Learned estimates of DFT results for real and hypothetical materials (not simulated directly)

Within ML-HSE06, amorphous Sc66Al23Sb11 oxide (remark: a learned potential made the glass) is found to have an estimated bandgap energy with band tails included of 4.9 eV.
CdAsO<sub>2</sub>F (P2<sub>1</sub>/m) was studied in ML-r2SCAN+rVV10, where its hole effective mass m<sub>p</sub>* equals 1.6 m_0.
Within ML-r2SCAN+rVV10, Pnma TaVO5(010) on I4/mcm CuAl2(211) (remark: this method failed a lab check) is found to have a work of interfacial separation of 1.5 J/m2.
Within ML-r2SCAN+rVV10 with HSE06 band edges, SrIn<sub>2</sub>O<sub>4</sub>(101) covered by BeSe(100) is found to have a valence band step from SrIn<sub>2</sub>O<sub>4</sub> to BeSe of 2.3 eV.